Machine-learning estimates, not calculations

Crystal & Symmetry & Case & Theory & Remark & Result \\
\hline
tetragonal rutile SnO2 & - & one Li atom in an interstitial position and a single N atom replacing O side by side & ML-estimated HSE06 & shallow levels aren't counted & transition level above valence band (+5/+1) 0.5 eV \\
zinc-blende SiGe & F-43m & Zn on the Si site next to a H_i interstitial, an ordered alloy & ML-predicted HSE06 & shallow levels aren't counted & transition level above valence band (0/-1) 0.04 eV \\
diamond & - & Ge substituting for C with the Cr interstitial as its nearest neighbour & ML-predicted HSE06 & shallow levels aren't counted & 0/-1 thermodynamic level (from VBM) 4.59 eV \\
cubic Y2O3 & Ia-3 & first-neighbour pair formed by one Ge atom in place of a host Y atom and As occupying one Y site & estimated HSE06 & shallow levels aren't counted & +1/-1 level, VBM-referenced 3.6 eV \\
hafnon, HfSiO4 & - & Si_Hf-Sn_Si pair & ML-estimated HSE06 & shallow levels aren't counted & ε(-2/-3) referenced to the valence band edge 6.28 eV \\
3C-SiC & - & one F atom in an interstitial position immediately neighbouring substitutional Ti on the C site & ML-predicted HSE06 & shallow levels aren't counted & thermodynamic 0/-1 level above the valence band 1.55 eV \\
wurtzite GaN & - & As on Ga's site next to As on N's site & surrogate HSE06 & shallow levels aren't counted & transition level above valence band (+2/0) 2.35 eV \\
monoclinic HfO2 & P21/c & interstitial Na beside the O vacancy & ML-predicted HSE06 & shallow levels aren't counted & transition level for +1/0 relative to the VBM 4.79 eV \\
2H-AlN & - & C substituting for N with one N atom in an interstitial position as its nearest neighbour & ML-estimated HSE06 & shallow levels aren't counted & +4/+3 level relative to the VBM 0.18 eV \\
InGaZnO4 & P2/m & Ge occupying one Ga site in the first coordination shell of one Se atom in place of a host O atom, an ordered alloy & surrogate HSE06 & shallow levels aren't counted & +3/+2 level, VBM-referenced 0.4 eV \\
alpha-quartz SiO2 & - & complex of Te replacing an O atom and a Li atom at an interstitial site & ML-HSE06 & shallow levels aren't counted & E(+3/+2) − E_VBM 0.2 eV \\
tetragonal SrTiO3 & I4/mcm & substitutional As on the Ti site in the first coordination shell of one Cl atom in place of a host O atom & surrogate HSE06 & shallow levels aren't counted & +2/0 thermodynamic level (from VBM) 2.93 eV \\
A-type La2O3 & - & O occupying one La site paired with interstitial Ni at nearest-neighbour distance & surrogate HSE06 & shallow levels aren't counted & thermodynamic +4/+3 level above the valence band 0.59 eV \\
sapphire (Al2O3) & - & lanthanum in place of one aluminum atom paired with a C_i interstitial & estimated HSE06 & shallow levels aren't counted & -1/-2 charge-state transition energy above the VBM 5.58 eV \\
monoclinic ZrO2 & - & Sn_Zr-C_i pair & ML-predicted HSE06 & shallow levels aren't counted & ε(+2/+1) above the valence band maximum 2.85 eV \\
litharge-type SnO & - & K on Sn's site next to interstitial Co & ML-predicted HSE06 & shallow levels aren't counted & location of ε(+1/0) above the valence band edge 0.58 eV \\